Machine-learning estimates, not calculations

[surrogate r2SCAN+rVV10] Fm-3m VH2(110) on P4/mmm PdHg(111): work of separation = 2.3 J/m²
[surrogate r2SCAN+rVV10] orthorhombic chromium monoboride (021)/orthorhombic dicalcium germanide (100) interface (remark: this method failed a lab check: work of separation): work of separation = 2.16 J/m²
[surrogate r2SCAN+rVV10] tetragonal Ta3B2(111)/orthorhombic Nb2B3(010) interface: work of separation = 4.65 J/m²
[surrogate r2SCAN+rVV10] Fm-3m LuS(100) on P42/n Zr3Ge(100): work of separation = 2.35 J/m²
[surrogate r2SCAN+rVV10] P6/mmm La10Si8O3(10-10) on R-3m BaTiF6(01-12) (remark: this method failed a lab check: work of separation): work of separation = 1.05 J/m²
[surrogate r2SCAN+rVV10] cubic terbium monotelluride (100)/trigonal magnesium chloride (0001) interface (remark: this method failed a lab check: work of separation): work of separation = 0.32 J/m²
[surrogate r2SCAN+rVV10] trigonal germanium dioxide (10-10)/trigonal magnesium iodide (0001) interface: work of separation = 0.22 J/m²
[surrogate r2SCAN+rVV10] tetragonal SrNb4O6(001)/cubic sodium bromide (100) interface (remark: this method failed a lab check: work of separation): work of separation = 1.03 J/m²